Machine-learning estimates, not calculations

hexagonal Ta5N6(10-10)/cubic YAg(110) / ML-r2SCAN+rVV10 / work of separation: 3.19 J/m²
cubic Cu3Au(100)/triclinic HfZrO4(001) [baddeleyite (001)] / ML-r2SCAN+rVV10 (remark: this method failed a lab check: work of separation) / work of separation: 1.47 J/m²
Pm-3m ScPt3(110) on I-42d CuGaSe2(110) / ML-r2SCAN+rVV10 (remark: this method failed a lab check: work of separation) / work of separation: 2.24 J/m²
P213 PtAl(111) on P63mc InN(0001)A / ML-r2SCAN+rVV10 (remark: this method failed a lab check: work of separation) / work of separation: 3.6 J/m²
Pt(001) coating on rhenium diboride-type ReB2(10−10) / ML-r2SCAN+rVV10 (remark: this method has passed no lab check, and failed one on pairs that react) / work of separation: 5.26 J/m²
tetragonal TeO2(101)/orthorhombic ScAlO3(110) / ML-r2SCAN+rVV10 / work of separation: 1.6 J/m²
orthorhombic CaSO4(001)/trigonal Li2CeP2(0001) / ML-r2SCAN+rVV10 / work of separation: 0.39 J/m²
hexagonal Ni3N(0001)/rhombohedral Pt2Te3(0001) / ML-r2SCAN+rVV10 / work of separation: 1.97 J/m²
cubic Ta(110)/cubic Al(111) / ML-r2SCAN+rVV10 / work of separation: 3.92 J/m²
orthorhombic ZrSi(111)/cubic Pt(110) / ML-r2SCAN+rVV10 / work of separation: 4.52 J/m²
tetragonal Ti5Si4(101)/cubic RuGe(100) / ML-r2SCAN+rVV10 (remark: this method failed a lab check: work of separation) / work of separation: 3.55 J/m²
Fm-3m Co(111) on Pnma Ru2Si(001) / ML-r2SCAN+rVV10 / work of separation: 3.97 J/m²